At the ML model of a learned potential level, amorphous Al$_{39}$Sb$_9$Te$_6$Se$_{46}$ (at.%) shows a mass density of 4.07 g cm⁻³.
According to ML-r2SCAN, TiCrAgS$_4$ (P2$_1$/m, monoclinic) has an incompressibility of 57 GPa.
At the ML-DD-RSH-CAM with spin-orbit coupling level, ordered CdTe$_{0.25}$S$_{0.75}$ (P$\bar{4}$3m, cubic) shows an estimated band gap E$_g$ of 1.92 eV.
According to ML-r2SCAN, Mg$_2$Al$_4$SbOs (Fm$\bar{3}$m, cubic) has an incompressibility of 94 GPa.
According to ML-r2SCAN, Y$_3$Rh$_2$Ba (P6/mmm, hexagonal) has a shear modulus of 17.8 GPa.
According to ML-r²SCAN with HSE06 band edges, Zn on AlN(0001) (remark: this method failed a lab check) has an n-type Schottky barrier of 2.18 eV.
According to ML-PBEsol, an AuBaGe(0001) slab (P6$_3$/mmc, hexagonal) has a surface energy σ of 0.83 J/m^2.
According to ML-r²SCAN with HSE06 band edges, the interface between Er$_5$Si$_3$ and Si(110), with Ba segregation (remark: this method failed a lab check; 4f levels left out) has an n-type Schottky barrier of 0.41 eV.